Estimates, from a fitted model

Columns: ML-estimated lattice constant a [nm]; ML-estimated Debye temperature [K]; ML-estimated volume per atom [Å³]
F-43m S0.8Se0.2Fe0.95Bi | 0.708 257 19.84
I-4 Cu2.01Mg0.309Cd0.721Sr0.98Se4 | 0.739 220 23.4
F-43m SnAlLi | 0.655 374 21.7
P6_3/mmc CuBaSb | 0.4605 250 28.8
I4/mmm BaMn1.88Pd0.12As2 | 0.4143 251 23.3
P6/mmm Co6HfGe6 | 0.4984 458 13.19
P4/nmm SmCoPS | 0.3884 355 17.69
P4/nmm GdLaSb | 0.4508 203 31.0
F-43m Lu4SrIn | 0.877 170 30.5
I4/mmm Ba2Eu3Cu2Ru2O12 | 0.4342 351 12.97
P6/mmm Te2Cl | 0.665 164 31.0
I4/mmm CaAg2Sn2 | 0.4522 178 24.3
R-3 Os11Yb20 | 0.864 165 24.0
I4/mmm Ca0.67Gd1.33NiO4 | 0.4120 402 12.04
Pm-3m Ga4TcFeMnNi | 0.4075 364 13.48
P6/mmm V6LuGe6 | 0.5169 508 15.05
P-3m1 OsNiSr2O6 | 0.5410 342 12.13
F-43m CeCdCu4 | 0.699 261 16.20
R3 VNi2ScO6 | 0.5525 555 10.48
P-3m1 YbAl2Sn2 | 0.4474 241 25.3
I-4 AlGaMnO4 | 0.768 561 11.08
I4/mcm Ga4Co9Ba | 0.783 310 13.90